NiC6N2H4Br2 (Pmc2_1, #26) | ML-r2SCAN+rVV10 (remark: without LO-TO splitting) | top optical phonon 3301 cm-1
Sr7Hf(BO3)6 (R-3, #148), carbon-on-oxygen substitution (C_O), growth conditions most conducive to defect formation | ML-r2SCAN with HSE06 band edges (remark: further charges may be stable) | formation energy with Fermi level in mid gap 3.9 eV
amorphous Fe40Hf28Ti16Ge16 oxide | ML-r2SCAN with HSE06's shift (remark: a learned potential made the glass; this method failed a lab check) | estimated Tauc gap 4.2 eV
Hf3GeO8 (I-42m), neutral Ge vacancy, Ge-rich | ML-r2SCAN | defect formation energy 9.9 eV
crystalline AuNb on a-Al2O3, with 7 O/nm² at the interface | ML-r2SCAN (remark: a learned potential made the glass) | unrelaxed work of separation 2.6 J/m²
ZrNi2Si2 (I4/mmm, #139) | ML-r2SCAN | mean linear thermal expansion at 300 K 9 ppm/K
Ca2La3SnS4 (P-3m1), (10-12) surface | ML-r2SCAN+rVV10 | work function 2.8 eV
Bi2P (P-3m1, #164) | ML-r2SCAN+rVV10 | energy of formation 0.1 eV/atom
HfNbO4(110) surface (I4_1md, #109) | ML-r2SCAN | surface energy 1.1 J/m2
titanium nitride (100) on a strontium nitride iodide (0001) substrate | ML-r2SCAN+rVV10 (remark: this method failed a lab check) | work of separation 0.3 J/m²
amorphous SiO2/HfO2 with an oxide layer of 75% W and 25% Nb | ML-r2SCAN (remark: a learned potential made the glass; this method failed a lab check; the HfO2 is largely crystalline) | threshold shift -0.20 V
Y3Fe7Co2 (R-3m, #166) | ML-r2SCAN | plasma frequency 3.0 eV
Ru2B3/SiGe(110) | ML-r2SCAN with HSE06 band edges (remark: this method failed a lab check) | electron barrier 0.6 eV
MgAu2Al2 (P4/nmm) | ML-PBEsol + spin-orbit coupling | phonon-limited resistivity at 300 K 15 μΩ cm
LiMgBeH5 (C2/c, #15) | ML-r2SCAN | mean electron mass 0.6 m_e
copper(111) contact on ruthenium diarsenide (010) | ML-r2SCAN+rVV10 with HSE06 band edges (remark: this method failed a lab check) | electron barrier 0.0 eV
Hf2N2Te (Immm, #71) | ML-r2SCAN | mean electron mass 0.5 m_e
copper germanide (001) on a cesium oxide (10-14) substrate, lattice match 2 | ML-r2SCAN+rVV10 (remark: this method failed a lab check) | work of separation 0.9 J/m²
dinickel silicide (001) on a holmium monosulfide (100) substrate | ML-r2SCAN+rVV10 (remark: this method failed a lab check) | work of separation 2.3 J/m²
Zr9Ga8As6Pd3Rh4 (Cmcm, #63) | ML-r2SCAN | shear modulus 67 GPa
glassy SiYAlON (20.5 at.% Si, 15.6 at.% Y, 4.9 at.% Al, 33.6 at.% O and 25.4 at.% N) | ML-r2SCAN with HSE06's shift (remark: a learned potential made the glass; this method failed a lab check) | estimated Tauc gap 4.5 eV
Fe6Co4Se15 (Pn-3, #201) | ML-r2SCAN | shear modulus 47 GPa
SnTeSe2O8 (Ibca) | ML-r2SCAN | electronic permittivity by r2SCAN 3.9
Ni5IrC2 (Immm), (103) surface | an ML model of the study of adsorption in HSE06+D4 (starting from r2SCAN's structures) | adsorption energy of H by HSE06+D4 -0.9 eV
amorphous Ta34Al33Ga29Y4 oxynitride with 17% N | an ML model of a learned potential | density 5.5 g/cm³
V2Zn12As3P3O32 (Cc, #9) | ML-r2SCAN | shear modulus 45 GPa
NbTl2In4Br9Cl4 (C2/m, #12) | ML-r2SCAN+rVV10 | static permittivity 24
Zr5Ga12W3 (Pmm2, #25) | ML-PBEsol | energy of formation -0.4 eV/atom
Ta8SbSe (Pmma, #51) | ML-r2SCAN | estimated band gap 0.0 eV
Ca2OsAl (F-43m, #216) | ML-r2SCAN+rVV10 | bulk modulus 58 GPa
Cd2SbTe5 (I4mm, #107) | ML-r2SCAN+rVV10 | bulk modulus 30 GPa
La2ZnS4 (Pnma), Zn on S's site | ML-HSE06 (remark: further charges may be stable) | transition level above valence band (0/-1) 3.1 eV